Estimates for ideal, clean interfaces

TaB (010) [Cmcm] on top of YH2 (111) [Fm-3m] by estimated r²SCAN+rVV10 → work of separation 3.2 J/m²
HgIn (10-14) [R-3m] on top of Cs2SnCl6 (111) [Fm-3m] by estimated r²SCAN+rVV10 (remark: this method failed a lab check: work of separation) → work of separation 0.3 J/m²
W (110) [Im-3m] on top of LiPd (0001) [P-6m2] by estimated r²SCAN+rVV10 → work of separation 4 J/m²
Bi2Te3 (0001) [R-3m] on top of CdF2 (111) [Fm-3m] by estimated r²SCAN+rVV10 → work of separation 0.3 J/m²
Cmc21 MoP2(010) on P6/mmm YCu5(10-10) by estimated r²SCAN+rVV10 → work of separation 2.9 J/m²
Ga (010)/α-MoB-type WB (110) by estimated r²SCAN+rVV10 (remark: this method has passed no lab check, and failed one on pairs that react) → work of separation 2.4 J/m²
TmAu (111) [Pm-3m] on top of V2GaC (0001) [P63/mmc] by estimated r²SCAN+rVV10 → work of separation 3.1 J/m²
Cmcm CaAg(111) on P4/mmm MnAl(001) by estimated r²SCAN+rVV10 → work of separation 2.1 J/m²
Zr2InN (0001) [P63/mmc] on top of NaF (100) [Fm-3m] by estimated r²SCAN+rVV10 (remark: this method failed a lab check: work of separation) → work of separation 0.3 J/m²
BaSiO3 (001) [P212121] on top of TiO2 (101) [I41/amd] by estimated r²SCAN+rVV10 → work of separation 0.8 J/m²
Zr2Si (101) [I4/mcm] on top of Fe2B (101) [I4/mcm] by estimated r²SCAN+rVV10 → work of separation 3.6 J/m²
Al (100) [Fm-3m] on top of CuGaSe2 (103) [I-42d] by estimated r²SCAN+rVV10 (remark: this method failed a lab check: work of separation) → work of separation 1.2 J/m²
Re (0001) [P63/mmc] on top of ScGe (010) [Cmcm] by estimated r²SCAN+rVV10 → work of separation 3.1 J/m²
NbAs2 (10-1) [C2/m] on top of NiSi2 (110) [Fm-3m] by estimated r²SCAN+rVV10 → work of separation 1.3 J/m²
Sc5Ge3 (10-11) [P63/mcm] on top of HoRh (110) [Pm-3m] by estimated r²SCAN+rVV10 → work of separation 2.5 J/m²
CaO (100) [Fm-3m] on top of InSe (0001) [P63/mmc] by estimated r²SCAN+rVV10 → work of separation 0.4 J/m²
FeCo (110) [Pm-3m] on top of YGe (010) [Cmcm] by estimated r²SCAN+rVV10 → work of separation 3.1 J/m²
CuAl2 (101) [I4/mcm] on top of CoB (001) [Pnma] by estimated r²SCAN+rVV10 → work of separation 3.6 J/m²
TiO2 (101) [I41/amd] on top of KH (100) [Fm-3m] by estimated r²SCAN+rVV10 → work of separation 0.5 J/m²
Fm-3m Al(100) on I4/mcm Mo5Ge3(110) by estimated r²SCAN+rVV10 → work of separation 3.2 J/m²
Ta2Ni (101) [I4/mcm] on top of PtGe2 (010) [Pnnm] by estimated r²SCAN+rVV10 → work of separation 4 J/m²
Sb (0001) [R-3m] on top of CsCuO (010) [Cmcm] by estimated r²SCAN+rVV10 (remark: this method failed a lab check: work of separation) → work of separation 0.3 J/m²
Ce(111) on MgB-ended MgB2(10−14) (aluminium diboride structure) by estimated r²SCAN+rVV10 (remark: this method has passed no lab check, and failed one on pairs that react) → work of separation 2.9 J/m²
R-3m NaTmS2(10-14) on Fd-3m Ge(110) by estimated r²SCAN+rVV10 → work of separation 0.7 J/m²
P-6m2 TaN(10-10) on Pnnm RuAs2(101) by estimated r²SCAN+rVV10 (remark: this method failed a lab check: work of separation) → work of separation 1.4 J/m²
BaNb7O9 (001) [P4/mmm] on top of PdHg (101) [P4/mmm] by estimated r²SCAN+rVV10 → work of separation 1.1 J/m²
TmMg (100) [Pm-3m] on top of HgIn (10-14) [R-3m] by estimated r²SCAN+rVV10 → work of separation 2.6 J/m²
AgMg (110)/fluorite-type CdF2 (110) by estimated r²SCAN+rVV10 (remark: this method failed a lab check: a work of adhesion's change between two substrates) → work of separation 2 J/m²
I4/mcm CoSn2(101) on P63/mcm Nb5N6(10-10) by estimated r²SCAN+rVV10 → work of separation 2.5 J/m²
TaIr3 (111) [Pm-3m] on top of Ti2InN (0001) [P63/mmc] by estimated r²SCAN+rVV10 → work of separation 5.8 J/m²
Th (111) [Fm-3m] on top of TaP (101) [I41md] by estimated r²SCAN+rVV10 → work of separation 3.6 J/m²
Pm-3m YZn(111) on P63/mmc Os(0001) by estimated r²SCAN+rVV10 → work of separation 3.7 J/m²